Surrogate-model predictions

ML-HSE06 gives Ti in place of one Si atom paired with a Cr interstitial in 4H-SiC (P63mc) a binding energy with pair and constituents neutral of 1.13 eV.

estimated HSE06 gives an interstitial Na atom as a nearest neighbour of Hf at a site normally held by Al in wurtzite AlN (P63mc) a fixed-charge binding energy (q = -1) of 1.57 eV.